Machine-learning estimates for real and hypothetical materials (not first-principles results)

[ML-r²SCAN] Ba4Sr2Al6Se3S9 (C2): magnitude of dh = 0.90 pC/N
[ML-r²SCAN+rVV10 and r²SCAN] Mg3SnSe4 (#31): magnitude of dh = 1.90 pC/N
[ML-r²SCAN] LaAl3CuMo2P3O20 (#8): magnitude of dh = 1.63 pC/N
[ML-r²SCAN+U and HSE06] HfMn3O8 (P1): magnitude of dh = 2.57 pC/N
[ML-r²SCAN and HSE06] Lu4MnOS6 (#186): magnitude of dh = 2.00 pC/N
[ML-r²SCAN] ScTb(AsO4)2 (#119): magnitude of dh = 0.01 pC/N
[ML-r²SCAN+U+rVV10 and HSE06] V3AsO4F12 (#121): magnitude of dh = 0.54 pC/N
[ML-r²SCAN] Zn5O4S (R3m): magnitude of dh = 0.34 pC/N
[ML-r²SCAN] CdInGaSe2S2 (P1): magnitude of dh = 0.35 pC/N
[ML-r²SCAN] BeCoON (Pca21): magnitude of dh = 0.95 pC/N
[ML-r²SCAN+U and HSE06] Ca2La2ZrTiAl2O12 (Pc): magnitude of dh = 1.30 pC/N
[ML-r²SCAN] Li2MgTiO4 (#82): magnitude of dh = 0.35 pC/N
[ML-r²SCAN] Mg4BiPO (#107): magnitude of dh = 2.85 pC/N
[ML-r²SCAN+U and HSE06] TiV3O8 (P1): magnitude of dh = 2.03 pC/N
[ML-r²SCAN+rVV10 and r²SCAN] BeAl4P4Se (#160): magnitude of dh = 0.25 pC/N
[ML-r²SCAN+rVV10 and r²SCAN] Au2Si(SSi3)2 (#111): magnitude of dh = 0.08 pC/N